Machine-learning estimates, not calculations

{"compound": "4H-SiC", "space_group": "P63mc", "system": "Zr on C's site next to interstitial N", "method": "ML-estimated HSE06 hybrid DFT", "remark": "shallow levels aren't counted", "transition level above valence band (+1/0) [eV]": 1.94}
{"compound": "HfO2", "space_group": "Pca2_1", "system": "C on the O site neighboring a Be interstitial defect", "method": "ML-predicted HSE06 hybrid DFT", "binding energy (positive if they attract) (C_O(-2) + Be_i(0) → C_O–Be_i(-2)) [eV]": 0.62}
{"compound": "sapphire (Al2O3)", "system": "F on the O site neighboring P on the O site", "method": "estimated HSE06 hybrid DFT", "remark": "shallow levels aren't counted", "transition level above valence band (0/-2) [eV]": 7.64}
{"compound": "α-quartz SiO2", "space_group": "P3_221", "system": "Fe on the Si site neighboring the O vacancy", "method": "estimated HSE06 hybrid DFT", "binding energy (positive if they attract) (between neutral defects) [eV]": 2.42}